Surrogate-model predictions for possibly hypothetical materials (not simulated directly).

We ran ML-r²SCAN+U on BaMo2(PO4)3 in Cc, monoclinic (remark: without LO-TO splitting) and found that its highest Γ-point phonon frequency is 1193 cm^-1.
We ran ML-r²SCAN+rVV10 on Ba2GeBi5 in Cm, monoclinic (remark: without LO-TO splitting) and found that its highest Γ-point phonon frequency is 156 cm^-1.
We ran ML-r²SCAN on Y(BF4)3 in Fm-3c, cubic (remark: without LO-TO splitting) and found that its highest Γ-point phonon frequency is 1199 cm^-1.
When ZrNBr in P4/nmm, tetragonal is calculated with ML-r²SCAN+rVV10 (remark: without LO-TO splitting), the highest Γ-point phonon frequency is 681 cm^-1.
When LiPbCuAs2S5 in P-1 is calculated with ML-r²SCANh (remark: without LO-TO splitting), the highest Γ-point phonon frequency is 402 cm^-1.
We ran ML-r²SCAN on BaSrSi in P4/nmm, tetragonal (remark: without LO-TO splitting) and found that its highest Γ-point phonon frequency is 208 cm^-1.
When HoAuPt in F-43m, cubic is calculated with ML-r²SCAN (remark: without LO-TO splitting), the highest Γ-point phonon frequency is 134 cm^-1.
When KNaPoO3 in P1, triclinic is calculated with ML-r²SCAN (remark: without LO-TO splitting), the highest Γ-point phonon frequency is 668 cm^-1.
We ran ML-r²SCAN on BeW6O12 in I2_13, cubic (remark: without LO-TO splitting) and found that its highest Γ-point phonon frequency is 911 cm^-1.
When Ga2SiO4I2 in Pnma, orthorhombic is calculated with ML-r²SCAN (remark: without LO-TO splitting), the highest Γ-point phonon frequency is 1040 cm^-1.
When Gd5V2O12 in Cm, monoclinic is calculated with ML-r²SCAN+U (remark: without LO-TO splitting), the highest Γ-point phonon frequency is 761 cm^-1.
When Sr2SmOsO6 in P21/c is calculated with ML-r²SCAN (remark: without LO-TO splitting), the highest Γ-point phonon frequency is 763 cm^-1.
We ran ML-r²SCAN+rVV10 on Ga2SbAs3 in P-3m1, trigonal (remark: without LO-TO splitting) and found that its highest Γ-point phonon frequency is 231 cm^-1.
We ran ML-PBE0 on Ca16Zr15TiO48 in P-1, triclinic (remark: without LO-TO splitting) and found that its highest Γ-point phonon frequency is 786 cm^-1.
When CaMgBe2Te4 in I-4, tetragonal is calculated with ML-r²SCAN+rVV10 (remark: without LO-TO splitting), the highest Γ-point phonon frequency is 438 cm^-1.
When BaCuSF in P4/nmm is calculated with ML-r²SCAN (remark: without LO-TO splitting), the highest Γ-point phonon frequency is 304 cm^-1.
We ran ML-r²SCAN on SrAlNbO5 in P21/c (remark: without LO-TO splitting) and found that its highest Γ-point phonon frequency is 928 cm^-1.
We ran ML-r²SCAN+rVV10 on NaInCoS3 in P-3, trigonal (remark: without LO-TO splitting) and found that its highest Γ-point phonon frequency is 348 cm^-1.
When Ba6CrCuPd18Ru4 in R3m, rhombohedral is calculated with ML-r²SCAN (remark: without LO-TO splitting), the highest Γ-point phonon frequency is 261 cm^-1.
When As2TeS2 in Cmc2_1, orthorhombic is calculated with ML-r²SCANh (remark: without LO-TO splitting), the highest Γ-point phonon frequency is 344 cm^-1.
When Ce3TiBa4O12 in Pm, monoclinic is calculated with ML-HSE (remark: without LO-TO splitting), the highest Γ-point phonon frequency is 728 cm^-1.
When LiGeAlO3 in P6_3, hexagonal is calculated with ML-HSE (remark: without LO-TO splitting), the highest Γ-point phonon frequency is 904 cm^-1.
We ran ML-r²SCAN on RbGaO2 in Pbca (remark: without LO-TO splitting) and found that its highest Γ-point phonon frequency is 795 cm^-1.
We ran ML-r²SCAN+U+rVV10 on C17H12FNO in P-1 (remark: without LO-TO splitting) and found that its highest Γ-point phonon frequency is 3131 cm^-1.